# ML estimates for possibly hypothetical materials (not simulated directly)

compound, space group, case, method, surface energy σ [J/m²]
nickel platinum hafnium oxide (Ni2PtHf2O8), "C2/m, monoclinic", (100) surface plane, ML-r2SCAN, 0.8
indium niobium fluoride (InNbF6), "R-3, rhombohedral", (01-12) surface plane, ML-r2SCAN, 0.1
Ag5F7Na3O, "C2/m, monoclinic", (100) surface plane, ML-r2SCAN, 0.4
GeMg16O32Ti7, "C2, monoclinic", (10-1) surface plane, ML-r2SCAN, 1.3